ML-r2SCAN+rVV10 and r2SCAN gives Ra4TeSe2S (P-4m2) a piezoelectric coefficient d_33 maximized over crystal orientation of 1.5 pC/N.
ML-r2SCAN+rVV10 and r2SCAN predicts that Ga3Sb4Te9As3 (P213) has a piezoelectric coefficient d_33 maximized over crystal orientation of 3.6 pC/N.
ML-r2SCAN+rVV10 and r2SCAN predicts that SrCaZnSb2 (Cmc2_1) has a piezoelectric coefficient d_33 maximized over crystal orientation of 24.7 pC/N.
ML-r2SCAN+rVV10 and r2SCAN gives K2BeI4 (P2_1) a piezoelectric coefficient d_33 maximized over crystal orientation of 15.8 pC/N.
ML-DFT-r2SCAN gives sulphur trioxide (R3c) a piezoelectric coefficient d_33 maximized over crystal orientation of 13.8 pC/N.
ML-DFT-r2SCAN predicts that Ti2Ru3Sb2 (R3m) has a piezoelectric coefficient d_33 maximized over crystal orientation of 6.6 pC/N.
ML-r2SCAN+U and HSE06 predicts that Mn3B7O13At (F-43c) has a piezoelectric coefficient d_33 maximized over crystal orientation of 5.6 pC/N.
ML-DFT-r2SCAN gives Ag2HfF6 (P-62m) a piezoelectric coefficient d_33 maximized over crystal orientation of 11.0 pC/N.
ML-r2SCAN+rVV10 and r2SCAN gives MgHgZn2Se4 (I-42m) a piezoelectric coefficient d_33 maximized over crystal orientation of 3.6 pC/N.
ML-DFT-r2SCAN predicts that AgZn2GaS4 (I-42m) has a piezoelectric coefficient d_33 maximized over crystal orientation of 2.0 pC/N.
ML-r2SCAN+U and HSE06 predicts that TeO(AsO4) (P212121) has a piezoelectric coefficient d_33 maximized over crystal orientation of 3.9 pC/N.
ML-DFT-r2SCAN gives AlHfCN (P3m1) a piezoelectric coefficient d_33 maximized over crystal orientation of 6.1 pC/N.
ML-DFT-r2SCAN gives HfSnO4 (I4_1md) a piezoelectric coefficient d_33 maximized over crystal orientation of 0.3 pC/N.
ML-DFT-r2SCAN gives Mg2VN3 (Cmc21) a piezoelectric coefficient d_33 maximized over crystal orientation of 27.7 pC/N.
ML-DFT-r2SCAN predicts that Tb2TeO6 (P212121) has a piezoelectric coefficient d_33 maximized over crystal orientation of 1.8 pC/N.
ML-DFT-r2SCAN predicts that Li4Al3Ge3O12Br (P-43n) has a piezoelectric coefficient d_33 maximized over crystal orientation of 2.7 pC/N.
ML-DFT-r2SCAN gives magnesium silicon nitride (I-42d) a piezoelectric coefficient d_33 maximized over crystal orientation of 2.8 pC/N.
ML-r2SCAN+rVV10 and r2SCAN predicts that ZnBi2S4 (I-42m) has a piezoelectric coefficient d_33 maximized over crystal orientation of 26.5 pC/N.
ML-DFT-r2SCAN predicts that Ag2SiS3 (Cc) has a piezoelectric coefficient d_33 maximized over crystal orientation of 12.6 pC/N.
ML-DFT-r2SCAN gives Y3As5O12 (I-43m) a piezoelectric coefficient d_33 maximized over crystal orientation of 3.4 pC/N.
ML-r2SCAN+rVV10 and r2SCAN gives BeZnCdO3 (P2) a piezoelectric coefficient d_33 maximized over crystal orientation of 9.8 pC/N.
ML-r2SCAN+rVV10 and r2SCAN predicts that Hg3NTe4I (P6_3mc) has a piezoelectric coefficient d_33 maximized over crystal orientation of 9.1 pC/N.
ML-r2SCAN+U and HSE06 predicts that CaCrF5 (P2_12_12_1) has a piezoelectric coefficient d_33 maximized over crystal orientation of 0.6 pC/N.
ML-DFT-r2SCAN predicts that La3GaSe6 (Cmc21) has a piezoelectric coefficient d_33 maximized over crystal orientation of 1.7 pC/N.
ML-r2SCAN+rVV10 and r2SCAN gives MgCoZn2Se4 (I-42m) a piezoelectric coefficient d_33 maximized over crystal orientation of 1.1 pC/N.
ML-r2SCAN+U+rVV10 and HSE06 gives ZrWSe2S2 (P-6m2) a piezoelectric coefficient d_33 maximized over crystal orientation of 1.2 pC/N.
ML-r2SCAN+rVV10 and r2SCAN predicts that MgSe (R3m) has a piezoelectric coefficient d_33 maximized over crystal orientation of 8.7 pC/N.
ML-r2SCAN+rVV10 and r2SCAN predicts that In2Ag2Te3Se (Cm) has a piezoelectric coefficient d_33 maximized over crystal orientation of 4.2 pC/N.
ML-DFT-r2SCAN predicts that Cs3HfZnNiAu3 (P2_1) has a piezoelectric coefficient d_33 maximized over crystal orientation of 6.4 pC/N.
ML-r2SCAN+rVV10 and r2SCAN gives cadmium indium sulfide (P-42m) a piezoelectric coefficient d_33 maximized over crystal orientation of 7.8 pC/N.
ML-DFT-r2SCAN predicts that Co6TaVS8 (C2) has a piezoelectric coefficient d_33 maximized over crystal orientation of 4.2 pC/N.
ML-r2SCAN+U and HSE06 predicts that RbCd(CO3)F (P-6c2) has a piezoelectric coefficient d_33 maximized over crystal orientation of 0.8 pC/N.